Estimates, from a fitted model

For each compound: ML-estimated formation enthalpy per atom [eV/atom]; ML-estimated bulk modulus [gigapascals]
silver hexafluoroaluminate = -2.23 67
potassium tetrafluoroiodate(III) = -2.00 18.3
MgRu3 = 0.05 203
Tm0.19Pr0.81Zr2 = -0.08 64
Te3Rh = -0.37 82
NaAgF2 = -2.02 56
Cs2CF6 = -2.67 12.9
KCr3CdS6 = -0.99 70
V2Sn5 (P4/mbm) = -0.07 75
Sr2MnO3 = -2.74 101
Zn0.95Cd0.05Te = -0.59 49.5
TlBrCl2 = -0.74 13.7
Li2Y = 0.01 22.4
TmCuO2 = -2.68 135
Yb5Al3 = -0.35 39.4
Sc2Se = -1.27 79
EuTl = -0.55 32.9
NaV4BrO13 = -1.93 44.8
TaEu3NO4 = -2.95 127
Ti0.9Nb0.1O0.0018 = -0.03 106
ScMoN3 = -0.96 134
InClO = -1.70 37.2
BaCa (Pm-3m) = -0.05 12.3
Ir0.9Ru0.1 = 0.00 338